Calculated results with some random noise added

We ran approximate r2SCAN meta-GGA on diffusion of the Zr_Ta-Vac_Ta complex in rock-salt TaC and found that its migration barrier (in all three dimensions) is 5.29 eV.
We ran approximate r2SCAN meta-GGA on Cr migration by the interstitial mechanism in Si2N2O (space group Cmc21) (orthorhombic, charge +2, unpaired electrons: 4) and found that its migration barrier (along [0 0 1]) is 0.27 eV.
We ran approximate HSE06 hybrid DFT on diffusion of the N_O-Vac_O complex in zircon-type ZrSiO4 (1- charge state) (remark: At the highest saddle the closed shell isn't the lowest electronic state) and found that its migration barrier (in all three dimensions) is 3.79 eV.
We ran approximate r2SCAN meta-GGA on Ta_i migration in ZnSe (2+ charge state, unpaired electrons: 3) (remark: If the spin changes on the way, to 1 unpaired electrons, the barrier in r2SCAN could be as low as 1.30 eV) and found that its migration barrier (in all three dimensions) is 1.5 eV.